Compound; Symmetry; System; Functional; Remark; Result
Pd(111) on NbSi2(11−21) (C40 structure); -; -; ML-r2SCAN+rVV10; this method failed a lab check; W_sep 4.44 J/m2
Al5VFe9Pt5; I4mm; (100) surface; ML-DFT (r2SCAN); -; specific surface energy 1.92 J/m2
AuSn contact to AlSb(001); -; -; ML-DFT (r2SCAN); -; specific interfacial energy 0.44 J/m2
(101) ordered Sn0.25Ge0.5Si0.25 surface; I-42d; from the bulk band edges; ML-hybrid DFT (HSE06); -; ionization potential (IP) 4.52 eV